Hf8AlAsP2S3 [#62] by ML-r2SCAN meta-GGA → predicted band gap 0.00 eV
VCrGe2 [#62] by ML-r2SCAN meta-GGA → predicted band gap 0.00 eV
C16H32N8O4PbS4 [P-1] by ML-r²SCAN+rVV10 → predicted band gap 3.15 eV
In4Ga3Sb3O18 [#82] by ML-r2SCAN meta-GGA → predicted band gap 1.73 eV
BaAlAsO [#63] by ML-r²SCAN+rVV10 → predicted band gap 1.20 eV
YZnPtAu [#216] by ML-r2SCAN meta-GGA → predicted band gap 0.00 eV
Y3Zr3Al5Zn10Pd3 [#62] by ML-r2SCAN meta-GGA → predicted band gap 0.00 eV
Na2CdF4 [Fd-3m] by ML-r2SCAN meta-GGA → predicted band gap 4.78 eV
HfZr3C2 [#38] by ML-r2SCAN meta-GGA → predicted band gap 0.00 eV
NaSrMg [Imma] by ML-r2SCAN meta-GGA → predicted band gap 0.00 eV
LaRuC2 [#63] by ML-r2SCAN meta-GGA → predicted band gap 0.00 eV
TiMo2Sn [#40] by ML-r2SCAN meta-GGA → predicted band gap 0.00 eV